Machine-learning estimates for real and hypothetical materials

ML-r2SCAN+rVV10 gives rhombohedral CaCN₂(01-12) with a ferroelectric orthorhombic HfO₂(100) overlayer an interfacial dipole energy of 1.54 eV.
ML-r²SCAN predicts that HfAg [P4/nmm] (remark: probably metallic, and in good metals electrons carry most of the heat) has a minimum lattice contribution to the thermal conductivity of 0.632 W/(m·K).
ML-r²SCAN predicts that Y₆Si₂OMo₃ [P3m1] has an optical dielectric constant (real part, 633 nm) of 3.4.
ML-r2SCAN+rVV10 predicts that amorphous SiO₂-B₂O₃-BaO (19 mol% BaO and 11.7 mol% B₂O₃, balance SiO₂) (remark: a learned potential made the glass) has an average bond length of 1.935 Å.
ML-r²SCAN gives ordered Ti₂Al₁.₅In₀.₅Ni [I4/mmm] a spectral position of the reflectivity minimum of 456 nm.
ML-HSE06 + spin-orbit coupling predicts that the In₀.₅Ga₀.₅As₀.₈₁₂₅P₀.₁₈₇₅/AlAs₁₋ₓSbₓ (x = 0.4375) heterojunction, pseudomorphic on Ga₀.₆₂₅Al₀.₃₇₅P(001) has an estimated band gap of In₀.₅Ga₀.₅As₀.₈₁₂₅P₀.₁₈₇₅ of 0.95 eV.
ML-r2SCAN+rVV10 predicts that Pt₂TiS₄ [P2₁/m] has an atomic volume of 19.5 Å3/atom.
ML-HSE predicts that C₅H₆Br₂O₂ [Cmce] has an estimated minimum direct energy gap of 5.01 eV.
ML-r²SCAN predicts that BaNi₃Rh₂ [P6/mmm] has a saturation magnetisation μ_0M_s of 0.361 T.
ML-r2SCAN + spin-orbit coupling gives Ca₁₂Zr₂Al₂RuO₂₁ [Fm-3m] a hole-band spin splitting of 0.00 meV.
ML-r²SCAN gives Mg₂Nb₃O₁₀ [P2₁/m] a universal elastic anisotropy index of 0.99.
ML-r²SCAN gives HfTiZrAs [P6₃mc] a formation enthalpy with spin-orbit coupling of -0.72 eV atom⁻¹.